# Machine-learning estimates for known or invented materials (not simulated directly)

Calculations on rhombohedral B8 Cs1 Ga2 Hf3 O2 [R-3m] with ML-r2SCAN yield a shear modulus of 92 GPa.